README: all listed values are machine-learned estimates of what the stated method would give and should not be cited as calculations or measurements. Some random noise has been added.

Our ML-estimated r2SCAN+rVV10 estimate of the relaxed separation work for a film of Cu3Au(111) on TiSi2(111) (C49 structure) with 13.1 atoms of B per square nanometre at the interface (remark: this method has passed no lab check, and failed one on pairs that react) is 2.0 J/m2.
Applied to an interface holding O at 2.4 atoms per nm² between Ag(111) and W2C(101) (ζ-Fe2N structure) (remark: this method has passed no lab check, and failed one on pairs that react), ML-estimated r2SCAN+rVV10 gives the relaxed separation work as 1.4 J/m².
Question: For V(110)/NaF(001) (rock salt structure) with O at 12.8 atoms per nm² between film and substrate (remark: this method failed a lab check: a work of adhesion's change between two substrates), what is the impurity-modified work of separation in ML-estimated r2SCAN+rVV10? Answer: about 0.4 J/m².
In the ML-estimated r2SCAN+rVV10 description of Zn(0001) on anti-CdI2-type Ta2C(01-12) with 0.13 ML of N between them (remark: this method has passed no lab check, and failed one on pairs that react), the interfacial work of separation (both surfaces relaxed, impurity retained by the one that binds it more strongly) is 2.30 J/m2.
